Rough figures, taken from calculations and perturbed at random.

In the approximate DFT (r2SCAN) description of an indium–lithium defect pair (In_Ga–Li_Ga) in GaN, the binding energy (energy released on pairing) for In_Ga[0] + Li_Ga[+] -> (In_Ga–Li_Ga)[+] is 0.2 eV.
If you need the binding energy (energy released on pairing) for Mg_Si[2-] + Si_N[-] -> (Mg_Si–Si_N)[3-] for Mg on Si's site next to Si on N's site in beta-Si3N4 (P63/m), approximate hybrid DFT (HSE06) gives -1.01 eV.
Method: approximate PBE0; property: binding energy (energy released on pairing) for Y_Al[0] + V_Al[+] -> (Y_Al–V_Al)[+]; structure: an yttrium–vacancy defect pair (Y_Al–V_Al) in AlN (remark: Y_Al–v_Al(+1) can rearrange into a lower defect; Y_Al–v_Al can rearrange into a lower defect; the host may rearrange around Y_Al–v_Al(+1); v_Al can rearrange into a lower defect); value: -0.2 eV.
As for a vacancy of O next to interstitial H in HfSiO4 (I41/amd), the binding energy (energy released on pairing) for V_O[-] + Hᵢ[-] -> (V_O–Hᵢ)[2-] with approximate PBE0 comes out at 0.49 eV.
With the approximate PBE0 functional, the binding energy (energy released on pairing) for F_O[3-] + F_O[-] -> (F_O–F_O)[4-] for a fluorine–fluorine defect pair (F_O–F_O) in bromellite (BeO) (remark: F_O–F_O(-4) may not be converged; the host may rearrange around F_O–F_O(-4); some electrons of F_O(-3) may be the host's own) works out to about 1.2 eV.
Approximate DFT (r2SCAN) binding energy (energy released on pairing) for N_O[-] + Naᵢ[-] -> (N_O–Naᵢ)[2-] for a nitrogen–sodium defect pair (N_O–Naᵢ) in α-quartz SiO₂ (#154) (remark: the host may rearrange around N_O–Na_i(-2); some electrons of N_O–Na_i(-2) may be the host's own; the host may rearrange around Na_i(-1)): about -0.24 eV.
The short answer is that the approximate PBE0 binding energy (energy released on pairing) for Sc_Hf[0] + Sr_Hf[+] -> (Sc_Hf–Sr_Hf)[+] for a scandium–strontium defect pair (Sc_Hf–Sr_Hf) in HfO₂ (#29) (remark: the host may rearrange around Sc_Hf–Sr_Hf(+1); the host may rearrange around Sr_Hf(+1)) is 0.8 eV.
The entry for N on O's site next to Si on Al's site in rhombohedral LaAlO3 (R-3c) records the approximate DFT (r2SCAN) binding energy (energy released on pairing) for N_O[0] + Si_Al[+] -> (N_O–Si_Al)[+] as about -0.12 eV.
Going by approximate PBE0, the binding energy (energy released on pairing) for S_N[+] + Ti_Al[-] -> (S_N–Ti_Al)[0] for S on N's site next to Ti on Al's site in wurtzite AlN (P63mc) should be 1.15 eV.
Modelling a fluorine–hydrogen defect pair (Fᵢ–Hᵢ) in Ge with approximate DFT (r2SCAN), one finds that the binding energy (energy released on pairing) for Fᵢ[-] + Hᵢ[+] -> (Fᵢ–Hᵢ)[0] is about 0.9 eV.
Question: For a vacancy–fluorine defect pair (V_Si–Fᵢ) in 4H-SiC (remark: v_Si–F_i can rearrange into a lower defect; v_Si can rearrange into a lower defect), what is the binding energy (energy released on pairing) for V_Si[-] + Fᵢ[+] -> (V_Si–Fᵢ)[0] in approximate hybrid DFT (HSE06)? Answer: about 4.8 eV.
At the approximate DFT (r2SCAN) level, the binding energy (energy released on pairing) for F_O[+] + N_O[+] -> (F_O–N_O)[2+] for a fluorine–nitrogen defect pair (F_O–N_O) in theta-Al₂O₃ is about -0.46 eV.
